Predictions of a model fitted to DFT for possibly hypothetical materials (not first-principles results).

[ML-r2SCAN meta-GGA] orthorhombic Cr2(SeO4)(TeO3)2 [Aem2]: εs = 13
[ML-r2SCAN meta-GGA] monoclinic CaAgO2 [C2/m], neutral oxygen vacancy, O-rich: formation energy E_f = 1.8 eV
[ML-r²SCAN+rVV10] amorphous SiTeSeS (atomic ratio Si:Te:Se:S = 27:30:31:12) (remark: a learned potential made the glass): volumetric mass density = 3.7 g/cc
[ML-r2SCAN meta-GGA] (010)-oriented orthorhombic ErYGa2O6 surface [Pmc21]: surface energy per unit area = 1.5 J/m²
[ML-HSE06 + spin-orbit coupling] interface of In0.125Al0.5625Ga0.3125As with InP, pseudomorphic on InP(001) (remark: this method failed a lab check): valence-band edge of the first layer above that of the second layer = 0.3 eV
[ML-r²SCAN+rVV10 with HSE06 band edges] Cu2GeSe3(010) [Cc] grown on Sb2Te3(0001) [R-3m]: valence-band edge of the film above that of the substrate = -0.2 eV
[ML-r2SCAN meta-GGA] K9SrZr3Cu2BO15 [P1], neutral O vacancy, O-rich: formation energy E_f = 3.1 eV
[ML-r2SCAN meta-GGA] crystalline NbScN2 deposited on ZrO2, interfacial oxygen 2 nm⁻² (remark: a learned potential made the glass; this method failed a lab check): effective workfunction Φ_eff = 4.2 eV
[ML-r²SCAN+rVV10] amorphous AlTeSe (atomic ratio Al:Te:Se = 9:50:41) (remark: a learned potential made the glass): E_form = -0.1 eV atom⁻¹
[ML-RPBE] (101)-oriented tetragonal PtSn surface [P4/mmm]: ΔE_H (RPBE) = 0.0 eV
[ML-r²SCAN+rVV10] MgIn2GeP4 [I-42m], temperature: 300: Tr(κL)/3 of the isotopically pure material at 300 K (BTE, r2SCAN functional) = 24 W/mK
[ML-r2SCAN meta-GGA] (10-10)-oriented hexagonal CaSe surface [P63mc]: surface energy per unit area = 0.4 J/m²
[ML-r2SCAN meta-GGA] hexagonal V4AuGeN2 [P-6m2]: shear modulus μ = 85 GPa
[ML-r2SCAN meta-GGA] orthorhombic TlIn3Br10 [Pmma], paired In-on-Tl and Tl-on-In antisites, charge: 0: E_f (close antisite pair) = 2.0 eV
[ML-r²SCAN+rVV10 and HSE06] TlCeS2 [R-3m]: εs = 19
[ML-r²SCAN with HSE06 band edges] hexagonal AlGaO3 [P63/mmc], substitutional chromium impurity at the aluminum site (remark: further charges may be stable): (+1/0) charge transition level above the VBM = 1.7 eV
[ML-r²SCAN+rVV10] orthorhombic Mn3Ga2FeSe7 [Cmcm]: hole effective mass mp* = 1.8 mₑ
[ML-HSE06 hybrid DFT] orthorhombic C6H8Br2F3N3 [Cmcm]: predicted energy gap = 4.3 eV
[ML-HSE06 + spin-orbit coupling] interface of In0.25Ga0.75As0.3125Sb0.6875 with AlGaSb (Al fraction 0.1875), pseudomorphic on InAs(001) (remark: this method failed a lab check): conduction-band edge of the second layer above that of the first layer = 0.5 eV
[ML-r2SCAN meta-GGA] amorphous TiCoB (atomic ratio Ti:Co:B = 38:22:40) (remark: a learned potential made the glass): E_form = -0.4 eV atom⁻¹
[ML-r2SCAN meta-GGA] (001)-oriented tetragonal Zn3BeAl8O16 surface [I-42d], from the bulk band edges: valence band maximum below the vacuum level = 6.8 eV
[ML-r2SCAN meta-GGA] (112)-oriented tetragonal Ti2W3Pt surface [P4/mmm]: OOH adsorption energy (r2SCAN) = 1.6 eV
[ML-r²SCAN+rVV10] MgPd(110) [Pm-3m]/LiTaO3(11-20) [R3c] interface (remark: this method failed a lab check): W_sep = 1.3 J/m²
[ML-r²SCAN+rVV10 with HSE06 band edges] Ti3Se4(10-10) [P63/m] deposited on Ba2In2O5(100) [Ima2] (remark: this method failed a lab check): barrier height ΦBn = 0.1 eV